Surrogate-model predictions

estimated r2SCAN+rVV10 predicts that cubic ZnSe2(100) grown on tetragonal CoF2(110) has a W_sep of 0.61 J/m2. estimated r2SCAN+rVV10 predicts that orthorhombic TiB(001) grown on cubic Pb(111) has a W_sep of 2.27 J/m2.